Surrogate-model predictions

According to ML-r²SCAN+rVV10, the tetragonal Ta<sub>2</sub>Si(112)/rhombohedral Th<sub>3</sub>N<sub>4</sub>(0001) interface (remark: this method failed a lab check: work of separation) has a work of separation of 2.37 J/m².

At the ML-r²SCAN+rVV10 level, the hexagonal Ru<sub>2</sub>B<sub>3</sub>(10-12)/body-centered tetragonal In(101) interface shows a work of separation of 2.45 J/m².

According to ML-r²SCAN+rVV10, C2/c Cu6Sn5(100) on P4/nmm PaAs2(001) has a work of separation of 1.22 J/m².

At the ML-r²SCAN+rVV10 level, the tetragonal PdHg(101)/cubic V<sub>3</sub>Sb(110) interface shows a work of separation of 3.41 J/m².

At the ML-r²SCAN+rVV10 level, the α-Al(100)/orthorhombic RuGa<sub>2</sub>(001) interface (remark: this method failed a lab check: work of separation) shows a work of separation of 2.83 J/m².

According to ML-r²SCAN+rVV10, Ag(111) on YB-ended YB2(11−21) (aluminium diboride structure) (remark: this method has passed no lab check, and failed one on pairs that react) has a work of separation of 1.83 J/m².

According to ML-r²SCAN+rVV10, the tetragonal WSi<sub>2</sub>(110)/tetragonal AgAuF<sub>4</sub>(112) interface (remark: this method failed a lab check: work of separation) has a work of separation of 2.67 J/m².

At the ML-r²SCAN+rVV10 level, the trigonal Ti<sub>2</sub>O(0001)/monoclinic ScTaO<sub>4</sub>(010) interface (remark: this method failed a lab check: work of separation) shows a work of separation of 2.48 J/m².